At the ML-hybrid DFT (HSE06) level, Mg on Sc's site in Ba2Sc2(B2O5)(BO3)2 (space group C2/c) (remark: further charges may be stable) shows an ε(0/−1) − Ev of 0.6 eV.

At the ML-hybrid DFT (HSE06) level, C32H16I2N8Sn (space group P-1, triclinic) shows an estimated VBM–CBM gap of 1.1 eV.

At the ML-PBEsol + spin-orbit coupling level, Al13Fe6 (space group I-4, tetragonal) shows a resistivity ρ at 300 K of 142 μΩ-cm.

At the ML-DFT (r2SCAN) level, the B impurity in Ir at T = 500 K shows a grain boundary segregation free energy of -1.7 eV.

At the ML-DFT (r2SCAN) level, Ni13CoFe2Zn4Mn2 (space group P4/mmm, tetragonal) shows a resistivity ρ at 300 K of 6 μΩ-cm.

At the ML model of a dielectric-dependent hybrid + spin-orbit coupling level, the LaInO3/CaTiO3 interface, pseudomorphic on AgNbO3(001) (remark: this method failed a lab check) shows a valence-band offset (LaInO3 minus CaTiO3) of 0.2 eV.

According to ML-r2SCAN+U+rVV10, RbCd2GeO7As (10-11) (space group P31c, trigonal) has an E_surf of 0.8 J m⁻².

At the ML-r2SCAN+rVV10 level, amorphous indium-silicon (57 at.% In and 43 at.% Si) (remark: a learned potential made the glass) shows a ΔEf of 0.1 eV atom⁻¹.

At the ML-r2SCAN+rVV10 level, a trigonal La2O3 (0001)/Ba3Nb2O8 (01-12) junction (remark: this method failed a lab check) shows a work of separation per unit area of 1.1 J m⁻².

At the ML-DFT (r2SCAN) level, Co2La4Sr (space group C2/m, monoclinic) shows a resistivity ρ at 300 K of 121 μΩ-cm.

According to ML-DFT (r2SCAN), Ta8Mg (190) (space group Cmcm, orthorhombic) has an E_surf of 2.3 J m⁻².

According to ML-DFT (PBEsol), the (104) surface of Ti5ZnIn2 (space group I4/mmm) has a WF of 4.2 eV.

At the ML-DFT (r2SCAN) level, AuKO (space group I4/mmm, tetragonal) (remark: without LO-TO splitting) shows a highest Γ-point phonon frequency of 538 cm-1.

According to ML-r2SCAN+rVV10, amorphous Zr36Si33Au31 oxide (remark: a learned potential made the glass) has a density (d) of 5.4 g cm⁻³.

At the ML-DFT (PBEsol) level, Bi2Pt6As (001) (space group C2/m, monoclinic) shows a WF of 4.5 eV.

According to ML-DFT (r2SCAN), Ag5ClF4 (space group I4/m, tetragonal) has a valence-band hole effective mass of 1.8 mₑ.

At the ML-r2SCAN+U level, NaNiF6 (space group R-3) shows an estimated VBM–CBM gap of 1.2 eV.

According to ML-r2SCAN+rVV10 with HSE06 band edges, Fm-3m Ir(111) on Ia-3 Y2O3(110) (remark: this method failed a lab check) has an n-type Schottky barrier height of 2.6 eV.

According to ML-DD-RSH-CAM, a zinc-on-gallium antisite defect in GaZn2AgTe4 (space group I-42m, tetragonal) (remark: further charges may be stable) has an ε(0/−1) − Ev of 0.0 eV.

According to ML-DFT (r2SCAN), amorphous Al21.7Nb8.5Si5.3O64.5 (remark: a learned potential made the glass) has a low-frequency dielectric constant of 10.

According to ML-DFT (r2SCAN), Rb3Au2Hg9 (space group Immm) has an estimated VBM–CBM gap of 0.0 eV.

At the ML-hybrid DFT (HSE06) level, Ce2SiO4Te (space group Pbcm, orthorhombic) shows an electronic dielectric constant of 5.1.

According to ML-DFT (r2SCAN), CrScLuO6 (space group Cc, monoclinic) has a κL (avg., isotopically pure, 300 K, r2SCAN-BTE) of 2.6 W/m·K.

According to an ML model of a dielectric-dependent hybrid + spin-orbit coupling, the AgNbO3/AgTa0.5Nb0.5O3 interface, pseudomorphic on AgNbO3(001) (remark: this method failed a lab check) has a conduction-band offset (AgTa0.5Nb0.5O3 minus AgNbO3) of 0.3 eV.